Rough figures, taken from calculations and perturbed at random

Formula & Symmetry & Case & Theory & Remark & Result \\
\hline
rhombohedral LaAlO3 & - & N_{i} diffusion, 1- charge state & approximate HSE06 & - & energy barrier for three-dimensional migration 1.88 eV \\
HfSiO4 & I41/amd & Zr migration by the interstitial mechanism, zircon-type, charge +2 & approximate r²SCAN & - & migration barrier along [0 0 1] 0.54 eV \\
Ga2O3 & C2/m & Ti migration by the interstitial mechanism, β-phase, charge +4 & approximate r²SCAN & - & migration barrier along [0 0 1] 0.73 eV \\
bixbyite Sc2O3 & - & F_{i} diffusion, 1- charge state & approximate HSE06 & - & energy barrier for three-dimensional migration 2.03 eV \\
diamond-cubic C & - & Br_{i} diffusion, 1- charge state & approximate r²SCAN & r2SCAN's barrier changed by +0.36 eV from the smaller supercell to the larger, so it may not be converged in the cell's size & energy barrier for three-dimensional migration 5.74 eV \\
wurtzite BeO & - & Cl_{i} diffusion, 1- charge state & approximate r²SCAN & - & energy barrier for three-dimensional migration 1.66 eV \\
anatase TiO2 & - & Cu_{i} diffusion, 1+ charge state & approximate HSE06 & - & energy barrier for three-dimensional migration 0.43 eV \\
bixbyite Y2O3 & - & C_{i} diffusion, 4+ charge state & approximate r²SCAN & - & energy barrier for three-dimensional migration 1.86 eV \\
WS2 & P63/mmc & Au migration by the interstitial mechanism, bulk 2H, charge +1 & approximate HSE06 & r2SCAN's barrier changed by -0.10 eV from the smaller supercell to the larger, so it may not be converged in the cell's size & migration energy barrier Em parallel to the (0 0 1) plane 0.47 eV \\
hexagonal BN & - & Si_{i} diffusion, neutral charge state, unpaired electrons: 2 & approximate r²SCAN & - & migration energy barrier Em parallel to the (0 0 1) plane 0.12 eV \\
ordered zinc-blende InGaAs2 & - & vacancy-mediated sulfur diffusion on the arsenic sublattice, 2+ charge state & approximate r²SCAN & The search reached its limit of time before it had tried every likely hop, so a lower path is likelier than usual; The guest and the vacancy have formal charges of one sign, so they may repel, and be kept together only by the definition & migration barrier along [0 1 0] 2.27 eV \\
hexagonal La2O3 & - & Al_{i} diffusion, 3+ charge state & approximate r²SCAN & The lowest form distorts the whole of the smaller supercell, so paths through it had only the larger one's lighter search; The lowest form's or the saddle's largest moves, in the smaller cell and then in HSE06, add up to over 0.8 Å, so HSE06's value is less sure & migration energy barrier Em parallel to the (0 0 1) plane 0.64 eV \\
orthorhombic YF3 & - & Co_{i} diffusion, 3+ charge state & approximate r²SCAN & At the highest saddle the closed shell isn't the lowest electronic state; If the spin changes on the way, to 4 unpaired electrons, the barrier in r2SCAN could be as low as 2.11 eV; If the spin changes on the way, to 4 unpaired electrons, the barrier in HSE06 could be as low as 1.87 eV; If the spin changes on the way, to 2 unpaired electrons, the barrier in r2SCAN in the smaller cell could be as low as 2.62 eV & migration barrier along [0 1 0] 3.24 eV \\
4H-SiC & - & Al_{i} diffusion, 1+ charge state & approximate r²SCAN & - & migration energy barrier Em parallel to the (0 0 1) plane 0.61 eV \\